Note: every value here is a machine-learned estimate of the named method's result; none was calculated or measured. Some random noise has been added.

The estimated r²SCAN+rVV10 value of the relaxed interfacial work of separation for a film of ruthenium aluminide (110) on iridium oxide (110) with O impurities at 5.0e14 cm⁻² at the interface (remark: this method has passed no lab check, and failed one on pairs that react) is 2.39 J m-2.
Here the binding energy E<sub>b</sub> (neutral defects, positive if bound) for Ru on Si's site next to Y on Si's site in diamond cubic Si (Fd-3m) is given by estimated hybrid DFT (HSE06) as 2.3 eV.
Turning to a single Mo interstitial at the tungsten (bcc)/germanium (001) interface (remark: an idealized interface), the estimated DFT (r2SCAN) interface segregation energy amounts to about -3.0 eV.
Our estimated DFT (r2SCAN) estimate of the interfacial work of separation (both surfaces relaxed, impurity retained by the one that binds it more strongly) for B-terminated tantalum diboride (0001) coated with silver (111), with Zr at 12.1 atoms per nm² at the boundary (remark: not checked against measurements) is 2.8 J m-2.
With the estimated hybrid DFT (HSE06) functional, the full dissociation energy (cost of separating the cluster into a vacancy and individual dopants, all neutral) for a complex of one vacancy and one P and one As on adjoining lattice sites in diamond cubic Si (Fd-3m) works out to 3.6 eV.
Density functional theory with estimated DFT (r2SCAN) puts the bulk-to-interface segregation energy for substitutional Sn on the Ge site at the interface of germanium (001) with an overlayer of molybdenum disilicide (remark: an idealized interface) at -0.5 eV.
For the Al_i defect bound to a vacancy whose nearest neighbours include four S in diamond-cubic germanium, estimated hybrid DFT (HSE06) gives the interstitial trapping energy (energy before capture minus energy after, neutral charge states throughout) as 2.71 eV.
Our estimated r²SCAN+rVV10 estimate of the relaxed adhesion energy (work per area to split the interface, minimized over which surface keeps the impurity) for the ruthenium (0001)/lead(II) oxide (001) stack with Cl at 1/2 monolayer coverage between the layers (remark: this method failed a lab check: a work of adhesion's change between two substrates) is 0.4 J m-2.
We report the estimated hybrid DFT (HSE06) pairing energy (energy cost of separating the pair) for neutral defects for the F–Ag complex (F_i–Ag_Ga) in zincblende gallium arsenide (F-43m) as 0.4 eV.
[estimated hybrid DFT (HSE06)] The binding energy (positive if they attract) (between neutral defects) for Na$_{i}$–Li$_{i}$ in silicon (Si) is about 0.99 eV.
For the CuZn (110)/cobalt disilicide (111) junction incorporating a sheet density of 3.1e14 Cr atoms per cm² (remark: this method has passed no lab check, and failed one on pairs that react), the work of separation (relaxed, with the impurity staying on whichever surface gives the lower energy) at the estimated r²SCAN+rVV10 level of theory is about 2.9 J m-2.
For Zn on Ge's site next to Zr on Ge's site in diamond-cubic Ge (Fd-3m), estimated hybrid DFT (HSE06) gives the pairing energy (neutral pair from neutral constituents, energy cost of separating the pair) as 0.7 eV.
Question: For the Au-Na pair (AuAl–NaLa) in rhombohedral lanthanum aluminate, what is the E_b (positive = bound) for neutral pair from neutral constituents in estimated hybrid DFT (HSE06)? Answer: 1.2 eV.
For reference, the estimated hybrid DFT (HSE06) complex binding energy (neutral defects, positive means attraction) for a defect pair of substitutional Ge and a Mn interstitial (Ge_Si–Mnᵢ) in diamond cubic Si (Fd-3m) is -0.2 eV.
What does estimated DFT (r2SCAN) give for the segregation energy (dopant energy at the best interface site minus that inside the semiconductor) of substitutional P on the Si site sitting between the gadolinium film and the SiGe (110) surface (remark: an idealized interface)? -1.3 eV.
This section concerns the Sc-P pair (Sc_{i}–P_{Si}) in zircon-type ZrSiO4, whose binding energy Eb for neutral pair from neutral constituents (energy released on pairing) in estimated hybrid DFT (HSE06) is 0.3 eV.
The estimated hybrid DFT (HSE06) prediction for the interstitial detachment energy (cost of moving the added interstitial far from the cluster, all species neutral) of an extra Zr atom between lattice sites trapped by a single TeV defect in diamond-cubic germanium (#227) is 2.83 eV.
In estimated hybrid DFT (HSE06), the Eb (neutral defects, positive = bound) associated with P on O's site next to S on O's site in monoclinic ZrO2 (P21/c) is about 0.9 eV.
